Estimates from a network trained on simulations for materials that may not exist

HfAu2 in Cmmm | ML-r²SCAN | C11 214 GPa